Values estimated by a neural network for materials that may not exist (not first-principles results)

zinc cobalt tantalum nitride (Zn3CoTaN4) [#6] by ML-PBEsol → room-temperature resistivity 66 μΩ-cm
lithium niobium molybdenum boride (LiNbMoB6) [#194] by ML-r2SCAN → room-temperature resistivity 16 μΩ-cm
yttrium gallium silicide (Y3GaSi3) [#44] by ML-r2SCAN → room-temperature resistivity 32 μΩ-cm
BaV8GaSi3Ir4 [#12] by ML-r2SCAN → room-temperature resistivity 71 μΩ-cm
magnesium ruthenium germanide (MgRuGe) [#189] by ML-r2SCAN → room-temperature resistivity 52 μΩ-cm
CaTiAs2 [R3m] by ML-r2SCAN → room-temperature resistivity 59 μΩ-cm
intermetallic ZrTi2Nb9Hg [#2] by ML-r2SCAN → room-temperature resistivity 86 μΩ-cm
intermetallic TiZnHg [#194] by ML-r2SCAN → room-temperature resistivity 50 μΩ-cm
SrSc9CuGe8 [P-43m] by ML-r2SCAN → room-temperature resistivity 111 μΩ-cm
zirconium scandium indium nitride (Zr14ScIn11N12) [#8] by ML-PBEsol + spin-orbit coupling → room-temperature resistivity 38 μΩ-cm
CaMo6Se4S4 [#1] by ML-r2SCAN → room-temperature resistivity 276 μΩ-cm
intermetallic LuScPd [#12] by ML-r2SCAN → room-temperature resistivity 61 μΩ-cm